Estimated by a model fitted to DFT

- TiSi(001) [Pnma] on a BaMoO4(101) [I4_1/a] substrate: estimated r2SCAN+rVV10 (remark: this method failed a lab check: work of separation) work of separation 1 J/m²
- SrPd2(111) [Fd-3m] on a HfO2(111) [Fm-3m] substrate: estimated r2SCAN+rVV10 (remark: this method failed a lab check: work of separation) work of separation 1.2 J/m²
- PtGe2(110) [Pnnm] on a Mo2GaC(0001) [P6_3/mmc] substrate: estimated r2SCAN+rVV10 work of separation 3.7 J/m²
- Rh(100) [Fm-3m] on a MnAs(10-10) [P6_3/mmc] substrate: estimated r2SCAN+rVV10 work of separation 3.3 J/m²
- P-4m2 AlInP2(100) [zincblende (110)] on Fd-3m ZnGa2O4(100): estimated r2SCAN+rVV10 work of separation 2.6 J/m²
- F-43m YPtSb(100) on R-3m LiRhO2(10-14): estimated r2SCAN+rVV10 work of separation 1.8 J/m²
- Fe(111) [Im-3m] on a GaP(110) [F-43m] substrate: estimated r2SCAN+rVV10 (remark: this method failed a lab check: work of separation) work of separation 2.7 J/m²
- PtTe2(0001) [P-3m1] on a FePt(001) [P4/mmm] substrate: estimated r2SCAN+rVV10 work of separation 2.2 J/m²
- Zr2InN(0001) [P6_3/mmc] on a Ru(0001) [P6_3/mmc] substrate: estimated r2SCAN+rVV10 work of separation 5.2 J/m²
- Nb3Te(100) [Pm-3n] on a CaWO4(001) [I4_1/a] substrate: estimated r2SCAN+rVV10 (remark: this method failed a lab check: work of separation) work of separation 1.7 J/m²
- V8N(100) [P4_2/mnm] on a ZnSnAs2(110) [I-42d] substrate: estimated r2SCAN+rVV10 (remark: this method failed a lab check: work of separation) work of separation 3.2 J/m²
- P4/mbm Ta3B2(100) on P-3m1 MgBe2N2(0001): estimated r2SCAN+rVV10 (remark: this method failed a lab check: work of separation) work of separation 1.5 J/m²
- Fd-3m LuRh2(100) on Cmcm TiSi2(021): estimated r2SCAN+rVV10 work of separation 4 J/m²
- VP(10-10) [P6_3/mmc] on an YNi2(100) [Fd-3m] substrate: estimated r2SCAN+rVV10 work of separation 3.3 J/m²
- Mo2C(111) [Pbcn] on a TiB2(10-12) [P6/mmm] substrate: estimated r2SCAN+rVV10 work of separation 4.9 J/m²
- CuPd(110) in contact with NiGe(210): estimated r2SCAN+rVV10 (remark: this method has passed no lab check, and failed one on pairs that react) work of separation 3 J/m²
- R-3m CuInO2(01-12) on Cmcm CsCuO(110): estimated r2SCAN+rVV10 work of separation 0.5 J/m²
- Ru(10-10) [P6_3/mmc] on a BiOCl(001) [P4/nmm] substrate: estimated r2SCAN+rVV10 (remark: this method failed a lab check: work of separation) work of separation 0.8 J/m²
- MnSb(10-10) [P6_3/mmc] on a NaInSe2(11-20) [R-3m] substrate: estimated r2SCAN+rVV10 (remark: this method failed a lab check: work of separation) work of separation 0.9 J/m²
- Au(111) [Fm-3m] on an Ag2ZnSiO4(010) [Pc] substrate: estimated r2SCAN+rVV10 (remark: this method failed a lab check: work of separation) work of separation 1.3 J/m²
- MgSe2(100) [Pa-3] on a MgF2(100) [P4_2/mnm] substrate: estimated r2SCAN+rVV10 work of separation 0.7 J/m²
- CaBr2(110) [Pnnm] on a RbDyO2(10-14) [R-3m] substrate: estimated r2SCAN+rVV10 work of separation 0.4 J/m²
- CdS(10-10) [P6_3mc] on a SrZn2P2(0001) [P-3m1] substrate: estimated r2SCAN+rVV10 work of separation 0.9 J/m²
- Fm-3m PrH2(110) on Cc Cu2SiSe3(010): estimated r2SCAN+rVV10 (remark: this method failed a lab check: work of separation) work of separation 1.7 J/m²